Learned estimates of DFT results for known or invented materials (not calculations):

## Ti6CuGa (space group P-4m2), Cu and Ti on each other's sites, charge: 0
ML-DFT-r2SCAN results
energy required to interchange two atoms on nearby lattice sites: 0.26 eV

## AlGaAs$_2$ (space group R3m), Al–Ga exchange defect, charge: 0
ML-r2SCAN+rVV10 results
energy required to interchange two atoms on nearby lattice sites: -0.04 eV

## Ga$_2$YGe$_2$ (space group P$\bar{3}$m1), Ga–Ge exchange defect, charge: 0
ML-DFT-r2SCAN results
energy required to interchange two atoms on nearby lattice sites: 0.57 eV

## Mo$_3$WSe$_8$ (space group P$\bar{6}$m2), Mo–W exchange defect, charge: 0
ML-r2SCAN+rVV10 results
energy required to interchange two atoms on nearby lattice sites: -0.04 eV

## Au$_2$AgCu$_6$ (space group Immm), Ag–Au exchange defect, charge: 0
ML-DFT-r2SCAN results
energy required to interchange two atoms on nearby lattice sites: -0.07 eV

## NbSe$_5$ (space group Cmcm), Se–Nb exchange defect, charge: 0
ML-r2SCAN+rVV10 results
energy required to interchange two atoms on nearby lattice sites: 2.45 eV

## Fe$_3$MnN$_4$ (space group I$\bar{4}$2m), Mn–Fe exchange defect, charge: 0
ML-DFT-r2SCAN results
energy required to interchange two atoms on nearby lattice sites: 0.08 eV

## CrTaCaBa$_3$S$_8$ (space group R32), S–Ba exchange defect, charge: 0
ML-r2SCAN+rVV10 results
energy required to interchange two atoms on nearby lattice sites: 4.90 eV

## O$_2$CoIn (space group P4/mmm), Co–In exchange defect, charge: 0
ML-DFT-r2SCAN results
energy required to interchange two atoms on nearby lattice sites: 1.14 eV

## Mo$_5$Ga$_3$Hf$_3$ (space group P6$_3$/mmc), Ga–Hf exchange defect, charge: 0
ML-DFT-r2SCAN results
energy required to interchange two atoms on nearby lattice sites: 1.84 eV

## Zn$_4$SrRa (space group Immm), Ra–Sr exchange defect, charge: 0
ML-DFT-r2SCAN results
energy required to interchange two atoms on nearby lattice sites: 0.01 eV

## Sr2CuGe2O7 (space group P2/c), Cu and Ge on each other's sites, charge: 0
ML-DFT-r2SCAN results
energy required to interchange two atoms on nearby lattice sites: 2.07 eV

## Mn$_7$FeGe$_{16}$Os$_4$Pd$_{12}$ (space group P$\bar{4}$m2), Pd–Os exchange defect, charge: 0
ML-DFT-r2SCAN results
energy required to interchange two atoms on nearby lattice sites: -0.02 eV

## Ga$_{16}$Pd$_7$Al$_6$ (space group Fm$\bar{3}$m), Pd–Ga exchange defect, charge: 0
ML-DFT-r2SCAN results
energy required to interchange two atoms on nearby lattice sites: 0.57 eV

## ZnCd$_4$Te$_5$ (space group R3m), Cd–Zn exchange defect, charge: 0
ML-DFT-r2SCAN results
energy required to interchange two atoms on nearby lattice sites: -0.13 eV

## AlCuSc$_2$ (space group Fm$\bar{3}$m), Cu–Al exchange defect, charge: 0
ML-r2SCAN+rVV10 results
energy required to interchange two atoms on nearby lattice sites: 0.36 eV